Estimates, from a fitted model

# ML-estimated bulk modulus B [GPa]
BaMgAsH | 39
Dy₂SrAl₂Te₇ | 32
Zr₂Al₀.₁₉Sn₀.₈₁C | 140
Cs2Tl3B3S4O21 | 28
Bi₀.₅Na₀.₅Ti₀.₈Zr₀.₂O₃ | 100
Ca4Na10S9 | 40
Tb₂Nb₄O₁₃ | 150
Si0.03Ga1.97O3 | 190
K₃CrSb₆C₆ | 25
LaTa2In2 | 100
CoH₃ | 100
TaBeCu | 180
Pb0.3Bi0.7 | 39
CeBrO | 53
MnH2Br2O | 19
Tm0.94Er0.06 | 46